Rough figures, taken from calculations and perturbed at random

diamond cubic Si, Al–Zn defect pair (Al_Si–Zn_Si) / approximate HSE06 / E_bind (Al_Si⁻¹ + Zn_Si⁰ ⇌ (Al_Si-Zn_Si)⁻¹, positive means attraction) 0.76 eV
wurtzite ZnO (P63mc), In–N defect pair (In_Zn–N_O) / approximate HSE06 / E_bind (In_Zn⁺¹ + N_O⁰ ⇌ (In_Zn-N_O)⁺¹, positive means attraction) 0.24 eV
wurtzite GaN (P63mc), B on Ga's site next to C on N's site / approximate HSE06 (remark: B_Ga–C_N(+3) has rearranged away from the named sites) / Ec − ε(+3/0) 2.79 eV
HfO2 (Pca21), W migration by the interstitial mechanism, polar orthorhombic, charge +6 / approximate r²SCAN / energy barrier for migration along [0 0 1] 2.74 eV
rutile SnO2 (P42/mnm), F–N defect pair (F_O–N_O) / approximate HSE06 / E_bind (neutral defects, positive means attraction) 1.15 eV
hexagonal BN, interstitial Sn (Sn_i) diffusion, neutral charge state, unpaired electrons: 2 / approximate HSE06 / energy barrier for migration within the (0 0 1) plane 0.06 eV
zinc-blende GaP (F-43m), N on P's site next to O on P's site / approximate HSE06 / ε(+1/0) − Ev 1.22 eV
bixbyite In2O3 (Ia-3), N on O's site next to Sn on In's site / approximate HSE06 / E_bind (N_O⁺¹ + Sn_In⁺¹ ⇌ (N_O-Sn_In)⁺², positive means attraction) 0.12 eV
4H-SiC, N–N defect pair (N_C–N_i) / approximate HSE06 (remark: N_i can rearrange into a lower defect) / E_bind (N_C⁺¹ + N_i⁰ ⇌ (N_C-N_i)⁺¹, positive means attraction) 0.8 eV
theta-Al2O3 (C2/m), vacancy of Al next to a vacancy of O / approximate HSE06 / E_bind (V_Al⁰ + V_O⁺² ⇌ (V_Al-V_O)⁺², positive means attraction) 1.29 eV
monoclinic ordered Hf0.5Zr0.5O2 (Pc), Ga–Ti defect pair (Ga_Hf–Ti_Hf), modeled as an ordered alloy / approximate HSE06 / E_bind (neutral defects, positive means attraction) -0.11 eV
cubic Y2O3 (Ia-3), Al–vacancy defect pair (Al_Y–V_O) / approximate HSE06 / E_bind (Al_Y⁻¹ + V_O⁻¹ ⇌ (Al_Y-V_O)⁻², positive means attraction) 0.09 eV
hafnon (HfSiO4), F–P defect pair (F_O–P_Si) / approximate HSE06 / ε(+2/0) − Ev 3.83 eV
wurtzite AlN, Ca–Zn defect pair (Ca_Al–Zn_Al) / approximate HSE06 / ε(+1/0) − Ev 0.3 eV
hexagonal La2O3 (P-3m1), Sr–Y defect pair (Sr_La–Y_La) / approximate HSE06 (remark: the host may rearrange around Sr_La–Y_La(+1)) / E_bind (Sr_La⁰ + Y_La⁺¹ ⇌ (Sr_La-Y_La)⁺¹, positive means attraction) 0.35 eV
beta-Ga2O3, Fe–Mg defect pair (Fe_Ga–Mg_Ga) / approximate HSE06 / E_bind (Fe_Ga⁰ + Mg_Ga⁰ ⇌ (Fe_Ga-Mg_Ga)⁰, positive means attraction) 0.49 eV
garnet Al5Y3O12, interstitial Pd (Pd_i) diffusion, neutral charge state / approximate r²SCAN / Em (3D) 0.24 eV
TaN (P-6m2), Pt migration by the vacancy mechanism, WC-type, on Ta's site, paired with a vacancy of Ta / approximate r²SCAN / energy barrier for migration within the (0 0 1) plane 3.38 eV
α-quartz SiO2, F–H defect pair (F_O–H_i) / approximate HSE06 / E_bind (F_O⁺¹ + H_i⁻¹ ⇌ (F_O-H_i)⁰, positive means attraction) 3.43 eV
2H-MoS2, P–P defect pair (P_S–P_S) / approximate HSE06 (remark: P_S–P_S(0) has its parts in two layers) / E_bind (neutral defects, positive means attraction) 0.72 eV
C (Fd-3m), N on C's site next to S on C's site / approximate HSE06 (remark: N_C–S_C(-1) has rearranged away from the named sites) / E_bind (Fermi energy at the conduction band edge, positive means attraction) 3 eV
zircon-type ZrSiO4, interstitial Pd (Pd_i) diffusion, 2+ charge state / approximate r²SCAN / energy barrier for migration along [0 0 1] 1.14 eV
monoclinic ZrO2 (P21/c), Sr on Zr's site next to Ta on Zr's site / approximate HSE06 (remark: the host may rearrange around Sr_Zr–Ta_Zr(+1)) / Ec − ε(+1/−1) 4.09 eV
rock salt TiN, diffusion of Ti-site Nb via Ti vacancies / approximate r²SCAN / Em (3D) 4.89 eV